Estimates for ideal, clean interfaces

Q: What does ML-estimated r2SCAN+rVV10 give for a MgI<sub>2</sub>(0001)/Cu<sub>2</sub>MgSiS<sub>4</sub>(010) stack?
A: The work of interfacial separation is 0.21 J/m^2.

Task: estimate the ML-estimated r2SCAN+rVV10 result for a Ti(0001)/Ag(110) stack.
Answer: work of interfacial separation 2.93 J/m^2

Task: estimate the ML-estimated r2SCAN+rVV10 result for P42/mnm SnO2(101) on Cmc21 Mg2PN3(100).
Answer: work of interfacial separation 2.43 J/m^2

Task: estimate the ML-estimated r2SCAN+rVV10 result for Rh(111) on YF3(001) (β-YF3 structure) (remark: this method failed a lab check: a work of adhesion's change between two substrates).
Answer: work of separation (WoS) 0.78 J/m^2

Q: What does ML-estimated r2SCAN+rVV10 give for Pm-3m CuAu3(110) on Pnma Cr3C2(001)?
A: The work of interfacial separation is 3.09 J/m^2.

Q: What does ML-estimated r2SCAN+rVV10 give for a Co<sub>2</sub>Al<sub>9</sub>(001)/Ti(10-10) stack?
A: The work of interfacial separation is 3.94 J/m^2.

Q: What does ML-estimated r2SCAN+rVV10 give for Ca(001) on zabuyelite-type Li<sub>2</sub>CO<sub>3</sub>(001) (remark: this method failed a lab check: a work of adhesion's change between two substrates)?
A: The work of separation (WoS) is 0.62 J/m^2.

Q: What does ML-estimated r2SCAN+rVV10 give for Fm-3m GdSb(100) on P4/nmm HfSiS(001)?
A: The work of interfacial separation is 1.19 J/m^2.